A fitted model's guesses

With ML-DFT (r2SCAN), we obtain for Te2Ti3 [P4/mmm] a Debye-averaged speed of sound of 2.47 km s⁻¹. Calculations on ThPtSb [F-43m] with ML-DFT (r2SCAN) yield a Debye-averaged speed of sound of 2.21 km s⁻¹. Calculations on Ca3PdAl3Ge2 [P-62m] with ML-DFT (r2SCAN) yield a Debye-averaged speed of sound of 3.97 km s⁻¹. Calculations on Ca2In9Pd [P4/mmm] with ML-DFT (r2SCAN) yield a Debye-averaged speed of sound of 1.80 km s⁻¹. With ML-DFT (r2SCAN), we obtain for FeGeTa6 [P4/mmm] a Debye-averaged speed of sound of 2.49 km s⁻¹. With ML-r2SCAN+rVV10, we obtain for Cu2H3TiPO3Cl2 [P-1] a Debye-averaged speed of sound of 2.28 km s⁻¹. Calculations on BaMg2Pd [P4/mmm] with ML-DFT (r2SCAN) yield a Debye-averaged speed of sound of 2.09 km s⁻¹. With ML-DFT (r2SCAN), we obtain for Y2CoIn8 [P4/mmm] a Debye-averaged speed of sound of 2.41 km s⁻¹. Calculations on Pr6CO2H2 [C2/m] with ML-DFT (r2SCAN) yield a Debye-averaged speed of sound of 2.69 km s⁻¹. With ML-DFT (r2SCAN), we obtain for La10Ga4Si6Sn25 [Fmm2] a Debye-averaged speed of sound of 2.46 km s⁻¹. Calculations on C5H11Cl2O3V [P-1] with ML-r2SCAN+rVV10 yield a Debye-averaged speed of sound of 2.20 km s⁻¹. With ML-DFT (r2SCAN), we obtain for PdPt4Si [C2/m] a Debye-averaged speed of sound of 2.11 km s⁻¹. With ML-DFT (r2SCAN), we obtain for YRh2Ga2 [I4/mmm] a Debye-averaged speed of sound of 2.74 km s⁻¹. Calculations on Hf3Zr4ScNi2Au2 [Pca21] with ML-DFT (r2SCAN) yield a Debye-averaged speed of sound of 2.47 km s⁻¹. With ML-DFT (r2SCAN), we obtain for Mo8NbPd [Pmma] a Debye-averaged speed of sound of 3.58 km s⁻¹. Calculations on Au3Ga4MgY2 [P-4m2] with ML-DFT (r2SCAN) yield a Debye-averaged speed of sound of 2.21 km s⁻¹.